Estimates, from a fitted model

For each compound: ML-estimated highest zone-centre phonon frequency [cm⁻¹]; ML-estimated average volume per atom [Å³]; ML-estimated bulk modulus [GPa]; ML-estimated thermal expansion coefficient α [ppm/K]; ML-estimated ΔH_f [eV per atom]
lithium bichromate (Li2Cr2O7) (space group C2/c) = 1000, 12.59, 30.7, 22.3, -1.90
thulium orthotantalate (TmTaO4) (space group C2/c) = 820, 12.02, 179, 8.8, -3.57
FeSmS3 (space group Pnma) = 360, 19.39, 82, 13.4, -1.48
SrMnC2O6 = 1500, 11.85, 84, 14.8, -2.17
MoSrS4 = 500, 25.0, 38.1, 15.6, -1.12
BeGeAs2 = 560, 19.59, 78, 6.2, -0.21
KTaSi3O9 = 1200, 14.25, 74, 5.7, -3.05
NbK3S4 = 450, 29.1, 19.2, 32.2, -1.40
Hg0.36Cd0.64Se = 200, 28.3, 52, 3.4, -0.53
osmium(IV) bromide (OsBr4) = 290, 29.1, 13.0, 28.6, -0.31
Ta3Zr3Sm3P4O28 = 1100, 13.59, 113, 4.1, -3.26
Hf2Lu3Ca4H9O17 = 2100, 10.66, 95, 11.9, -2.72
Si0.06Ge0.94 = 390, 22.4, 76, 6.5, -0.03
elemental fluorine (F) = 1100, 15.15, 4.01, 44.1, -0.22
ZnBa2TeO6 = 720, 13.65, 134, 13.3, -2.36
nickel(II) metaphosphate (NiP2O6) = 1300, 11.40, 81, 10.6, -2.20
ZrSe2O8 = 990, 13.39, 63, 9.2, -1.56
NaK5Cl6 = 180, 29.5, 19.4, 39.1, -2.25